Estimated by a model fitted to DFT

- P-3m1 ZrSe2(0001) on P42/mnm SnO2(100): ML-r2SCAN+rVV10 work of separation 0.3 J/m²
- P-6m2 WC(11-20) on I4/mcm Zr2Si(101): ML-r2SCAN+rVV10 work of separation 3.91 J/m²
- film of cubic TaN (100) on CoSn2 (100): ML-r2SCAN+rVV10 work of separation 1.47 J/m²
- P21/c NdSe2(100) on Pm-3m BaZrO3(100): ML-r2SCAN+rVV10 work of separation 0.98 J/m²
- film of Ti4O5 (001) on Rh (100): ML-r2SCAN+rVV10 work of separation 3.76 J/m²
- Fm-3m TaN(100) on Pnma CaTiO3(001): ML-r2SCAN+rVV10 (remark: this method failed a lab check: work of separation) work of separation 1.82 J/m²
- Cu2O (111)–W (110) interface: ML-r2SCAN+rVV10 (remark: this method failed a lab check: a work of adhesion's change between two substrates) work of separation 3.21 J/m²
- film of TaMoN (001) on Ni3Si (110): ML-r2SCAN+rVV10 work of separation 2.75 J/m²
- film of Au (110) on monoclinic Al2O3 (100): ML-r2SCAN+rVV10 (remark: this method failed a lab check: work of separation) work of separation 0.6 J/m²
- film of TiAl (101) on ZrOS (110): ML-r2SCAN+rVV10 (remark: this method failed a lab check: work of separation) work of separation 1.69 J/m²
- film of HoTe (100) on hexagonal CdSe (10-10): ML-r2SCAN+rVV10 (remark: this method failed a lab check: work of separation) work of separation 0.71 J/m²
- film of Rh (111) on Nb5N6 (10-12): ML-r2SCAN+rVV10 work of separation 3.06 J/m²
- film of WSi2 (101) on ZrSi2 (001): ML-r2SCAN+rVV10 work of separation 2.81 J/m²
- film of Cu3PSe4 (010) on Li3P (10-10): ML-r2SCAN+rVV10 work of separation 0.56 J/m²
- film of NbIr3 (110) on BiAlO3 (11-20): ML-r2SCAN+rVV10 (remark: this method failed a lab check: work of separation) work of separation 3.36 J/m²
- film of Ti4O5 (100) on Ti2AlC (0001): ML-r2SCAN+rVV10 work of separation 3.06 J/m²
- film of TmMg (100) on TiGa3 (001): ML-r2SCAN+rVV10 work of separation 3.18 J/m²
- BaO (001)–Sr (111) interface: ML-r2SCAN+rVV10 (remark: this method failed a lab check: a work of adhesion's change between two substrates) work of separation 0.66 J/m²
- film of Hf5Ge3 (0001) on BaF2 (111): ML-r2SCAN+rVV10 (remark: this method failed a lab check: work of separation) work of separation 1.39 J/m²
- film of Cr3Si (110) on TiAl (101): ML-r2SCAN+rVV10 work of separation 4.48 J/m²
- film of DyH2 (111) on NdPt2 (111): ML-r2SCAN+rVV10 work of separation 2.16 J/m²
- film of monoclinic MoTe2 (001) on LaBi (100): ML-r2SCAN+rVV10 work of separation 0.53 J/m²
- film of BaSnO3 (100) on CuNbO3 (110): ML-r2SCAN+rVV10 work of separation 1.43 J/m²
- film of TiN (100) on MoP (10-10): ML-r2SCAN+rVV10 work of separation 1.6 J/m²